Estimates for ideal, clean interfaces

formula & theory & remark & work of separation [J/m²] \\
\hline
TaN(10-10) [P-6m2] covered by Ni(100) [Fm-3m] & surrogate r²SCAN+rVV10 & - & 3 \\
MgAl2C2(0001) [P-3m1] covered by Ti2GaN(0001) [P63/mmc] & surrogate r²SCAN+rVV10 & this method failed a lab check: work of separation & 3.02 \\
Hf5Te4(100) [I4/m] covered by ZrB2(10-11) [P6/mmm] & surrogate r²SCAN+rVV10 & - & 1.37 \\
Pt(111) [Fm-3m] covered by V3Ge(100) [Pm-3n] & surrogate r²SCAN+rVV10 & - & 4.87 \\
PtTe(0001) [R-3m] covered by NdPt2(111) [Fd-3m] & surrogate r²SCAN+rVV10 & - & 1.84 \\
Pd4S(100) [P-421c] covered by Hf3Si2(110) [P4/mbm] & surrogate r²SCAN+rVV10 & - & 5.01 \\
La2O2Se(01-11) [P-3m1] covered by KZnF3(100) [Pm-3m] & surrogate r²SCAN+rVV10 & - & 1.16 \\
ScAuSn(100) [F-43m] covered by LaSn3(100) [Pm-3m] & surrogate r²SCAN+rVV10 & this method failed a lab check: work of separation & 2.06 \\
LaZn5(0001) [P6/mmm] covered by Au(111) [Fm-3m] & surrogate r²SCAN+rVV10 & - & 2.94 \\
W(100) [Im-3m] covered by BaAg5(10-10) [P6/mmm] & surrogate r²SCAN+rVV10 & - & 2.79 \\
RuGa2(111) [Fddd] covered by ZrPtGe(100) [Pnma] & surrogate r²SCAN+rVV10 & this method failed a lab check: work of separation & 3.48 \\
Na2Se(110) [Fm-3m] covered by Ir(100) [Fm-3m] & surrogate r²SCAN+rVV10 & this method failed a lab check: work of separation & 1.44 \\
Mo3Al2C(100) [P4132] covered by Rh(111) [Fm-3m] & surrogate r²SCAN+rVV10 & - & 4.87 \\
SrNbO3(100) [Pnma] covered by Co2MnGe(110) [Fm-3m] & surrogate r²SCAN+rVV10 & - & 2.73 \\
LaOCl(001) [P4/nmm] covered by CsGeI3(11-20) [R3m] & surrogate r²SCAN+rVV10 & - & 0.19 \\
Ni(001) bonded to CoSi(110) (FeSi type) & surrogate r²SCAN+rVV10 & this method has passed no lab check, and failed one on pairs that react & 4.18 \\
CaGe2O5(010) [P-1] covered by Ta2GaC(0001) [P63/mmc] & surrogate r²SCAN+rVV10 & this method failed a lab check: work of separation & 1.86 \\
P63/mmc Re(10-10) on R-3m GaGeTe(0001) & surrogate r²SCAN+rVV10 & this method failed a lab check: work of separation & 1.09 \\
Fm-3m Rb2O(111) on Pnma Sb2Se3(100) & surrogate r²SCAN+rVV10 & - & 0.33 \\
Mo(110) bonded to N-terminated TaN(11−21) (ε-TaN structure) & surrogate r²SCAN+rVV10 & this method has passed no lab check, and failed one on pairs that react & 3.77 \\
Sn(100) bonded to BaSO4(100) (baryte type) & surrogate r²SCAN+rVV10 & this method failed a lab check: a work of adhesion's change between two substrates & 0.37 \\
Na2Te(110) [Fm-3m] covered by CuInSe2(101) [I-42d] & surrogate r²SCAN+rVV10 & - & 0.55 \\
I4/mmm NbPd3(112) on P4/nmm InBi(102) & surrogate r²SCAN+rVV10 & - & 2.04 \\
Pm-3m SrTl(100) on P63/mmc BaAgSb(10-10) & surrogate r²SCAN+rVV10 & this method failed a lab check: work of separation & 0.94 \\
Si2CN4(100) [Aea2] covered by Cs2SnCl6(100) [Fm-3m] & surrogate r²SCAN+rVV10 & - & 0.21 \\
WS2(0001) [P63/mmc] covered by Pd3Sn(111) [Pm-3m] & surrogate r²SCAN+rVV10 & this method failed a lab check: work of separation & 0.71 \\
AlP(100) [F-43m] covered by ZnS(110) [F-43m] & surrogate r²SCAN+rVV10 & - & 0.93 \\
PbBr2(001) [Pnma] covered by SrCaGe(001) [Pnma] & surrogate r²SCAN+rVV10 & - & 1.28 \\
NdPO4(001) [P21/c] covered by MoTe2(0001) [P63/mmc] & surrogate r²SCAN+rVV10 & - & 0.29 \\
Pt(001) bonded to MoC(10−10) (tungsten carbide type) & surrogate r²SCAN+rVV10 & this method has passed no lab check, and failed one on pairs that react & 4.73 \\
Ti2O(0001) [P-3m1] covered by Cr3Si(110) [Pm-3n] & surrogate r²SCAN+rVV10 & - & 5.47 \\
Pnma PdSi(011) on P63/mmc Mo2GaC(0001) & surrogate r²SCAN+rVV10 & - & 3.89 \\